ML-r2SCAN with HSE06 band edges gives the Mo3Ge/4H-SiC(000-1) contact (remark: this method failed a lab check) a φBn of 1.45 eV.
ML-r2SCAN with HSE06 band edges predicts that the TiCr2/InGaAs2(001) contact (remark: this method failed a lab check) has a φBn of -0.06 eV.